Machine-learning estimates for known or invented materials.

cubic La3AlGa2H3N7 (space group Fm-3m, No. 225) by ML-DFT-r2SCAN → high-frequency dielectric constant ε_∞ (r2SCAN) 6.64
GaAs/InAlAs (56.25% In) interface, pseudomorphic on In0.75Al0.25As(001) by ML-HSE06+SOC (remark: this method failed a lab check) → conduction band discontinuity ΔE_c (positive if higher in In0.5625Al0.4375As) 0.28 eV
Cu2ScGaO4 (space group P-3m1), interstitial Li, in the growth that favours it most by ML-r²SCAN with HSE06 band edges (remark: further charges may be stable) → formation energy (E_F = E_g/2) 1.87 eV
HfSi2–N-terminated diamond(111) interface by ML-DFT-r2SCAN → interfacial energy γ 3.90 J/m²
CdRh on amorphous ZrO2 by ML-DFT-r2SCAN (remark: a learned potential made the glass) → unrelaxed W_sep 0.79 J/m²
rhombohedral Mg12Ga6Sn (space group R-3, No. 148) by ML-DFT-r2SCAN → ω_p 4.90 eV
Cu5GeSe2S3 (space group Cmmm) by ML-DFT-r2SCAN → ω_p 2.49 eV
orthorhombic KAs5 (space group Pmc2_1, No. 26) by ML-r²SCAN+rVV10 → electron band mass 0.47 m_0